Surrogate-model predictions

| crystal | symmetry | system | method | remark | result |
|---|---|---|---|---|---|
| rutile GeO2 | - | Zn on Ge's site next to interstitial C | ML-estimated HSE06 | - | fixed-charge binding energy (q = -1) 1.55 eV |
| bixbyite Sc2O3 | - | Ag occupying one Sc site and Al substituting for Sc side by side | estimated HSE06 | - | pair binding energy for a Fermi level at mid-gap 0.28 eV |
| 4H-SiC | - | Au_C-Nb_Si complex | estimated HSE06 | shallow levels aren't counted | position of the +2/+1 level above the VBM 0.3 eV |
| monoclinic ZrO2 | P21/c | complex of the Fe_Zr substitutional defect and the Sr_Zr substitutional defect at nearest-neighbour separation | ML-estimated HSE06 | - | association energy for Fe_Zr(-1) + Sr_Zr(-2) → Fe_Zr–Sr_Zr(-3) -0.1 eV |
| InGaZnO4 | P2/m | F_O-K_i pair, an ordered alloy | surrogate HSE06 | - | binding energy (positive if they attract) (Fermi level at the conduction band's bottom) -0.26 eV |
| polar orthorhombic HfO2 | - | one Lu atom in place of a host Hf atom immediately neighbouring the C_Hf substitutional defect | surrogate HSE06 | - | binding energy (positive if they attract) (C_Hf(+3) + Lu_Hf(0) → C_Hf–Lu_Hf(+3)) 0.83 eV |
| tetragonal rutile SnO2 | - | complex of substitutional Be on the Sn sublattice and Sb on the Sn site | ML-predicted HSE06 | - | charge-neutral pair binding energy 2.43 eV |
| corundum (Al2O3) | - | Ga substituting for O with substitutional Na on the Al site as its nearest neighbour | ML-predicted HSE06 | shallow levels aren't counted | +4/+3 charge-state transition energy above the VBM 1.37 eV |